Compound & Space group & Case & Theory & Remark & Result \\
\hline
amorphous Ca50Si50 oxynitride with 18% N & - & - & ML-r2SCAN+rVV10 & a learned potential made the glass & formation energy -2.86 eV/atom \\
Be₃CdGa₈Te₁₆ & #217 & - & ML-r2SCAN+rVV10 & - & bulk modulus 39.1 GPa \\
NdRhGe₂(112) slab & #63 & - & ML-PBEsol & - & work function 4.07 eV \\
Zr & #194 & dilute Pt impurity & ML-r2SCAN & - & heat of solution from its element -1.28 eV \\
Ce(001) on KBr(001) (rock salt structure) & - & - & ML-r2SCAN+rVV10 & this method failed a lab check & work of separation 0.37 J/m² \\
Fr2SeBr4 & I4/mmm & - & ML-HSE06 & - & estimated band gap 2.91 eV \\
YLuO₃/AgTaO₃ heterostructure, pseudomorphic on Ba₀.₅Ca₀.₅Ge₀.₅Ti₀.₅O₃(001) & - & - & an ML model of a dielectric-dependent hybrid with spin–orbit coupling & this method failed a lab check & hole barrier from the first layer into the second -0.11 eV \\
arsenopyrite-type FeSbS & - & N atom occupying a S lattice site (N_{S}), optimal growth conditions for forming the defect & ML-r2SCAN with HSE06 band edges & further charges may be stable & formation energy with Fermi level in mid gap 2.49 eV \\
amorphous 62HfO₂-22ZrO₂-16CaO (mol%) & - & - & ML-r2SCAN with HSE06's shift & a learned potential made the glass; this method failed a lab check & estimated Tauc gap 5.40 eV \\
amorphous SiO₂/HfO₂ stack with an oxide layer whose cations are 50% calcium and 50% tungsten & - & - & ML-r2SCAN & a learned potential made the glass; this method failed a lab check; the HfO2 is largely crystalline & threshold shift -0.493 V \\
ZrVSi in contact with diamond(110) & - & - & ML-r2SCAN & - & interface energy 3.49 J/m² \\
Na₂Li₂TcO₄ & #12 & - & ML-HSE06 & - & estimated band gap 3.15 eV \\
Zn4NiSe5 & P1 & - & ML-r2SCAN & - & hole mass 1.27 m_e \\
InP & #186 & Mg atom occupying an In lattice site (Mg_{In}) & an ML model of the study of a defect (r2SCAN, against HSE06's band edges) & further charges may be stable & defect's formation energy in mid-gap, under the growth that favours it 0.41 eV \\
Rb₃Ba₁₀Cu₂Sb₁₅O₅₀ & #6 & - & ML-r2SCAN & - & formation energy -1.99 eV per atom \\
Ti₂AuC & #129 & - & ML-r2SCAN, quasi-harmonic to first order & - & mean linear thermal expansion at 300 K by r2SCAN 8.6 10⁻⁶/K \\